# Properties predicted by machine learning for known or invented materials (not simulated directly)

ML-r²SCAN run on Gd2O2Te in P2_1, absolute temperature 300 K finished: κ_L (isotopically pure) = 4.5 W/(m K)
ML-r2SCAN+rVV10 run on a-Zr–Ti–Sr–O (18.6 at.% Zr, 12.4 at.% Ti, 3.4 at.% Sr and 65.5 at.% O) (remark: a learned potential made the glass) finished: mass per unit volume = 4.84 g/cm3